Surrogate-model predictions

According to estimated r2SCAN+rVV10, Pm-3m TiTc(100) on I4/mcm Ba3TiS5(001) (remark: this method failed a lab check: work of separation) has a W$_{sep}$ of 1.37 J/m2.
According to estimated r2SCAN+rVV10, Al(110) on a CaWO$_{4}$(101) substrate (remark: this method failed a lab check: work of separation) has a W$_{sep}$ of 0.64 J/m2.
According to estimated r2SCAN+rVV10, Fm-3m SrTe(100) on Fm-3m NaI(110) has a W$_{sep}$ of 0.3 J/m2.
At the estimated r2SCAN+rVV10 level, P63/mmc Dy(0001) on I4/mmm TiAl3(101) shows a W$_{sep}$ of 2.86 J/m2.
According to estimated r2SCAN+rVV10, Sn(100) on a Ca$_{3}$GeO(110) substrate (remark: this method failed a lab check: work of separation) has a W$_{sep}$ of 1.39 J/m2.
According to estimated r2SCAN+rVV10, Pm-3m TlBr(110) on F-43m ScPdSb(110) has a W$_{sep}$ of 1.08 J/m2.
According to estimated r2SCAN+rVV10, hexagonal ZnS(10-10) on a RbF(100) substrate has a W$_{sep}$ of 0.51 J/m2.
According to estimated r2SCAN+rVV10, CuPd(110) on SnO2(100) (rutile structure) (remark: this method failed a lab check: a work of adhesion's change between two substrates) has a W$_{sep}$ of 1.29 J/m2.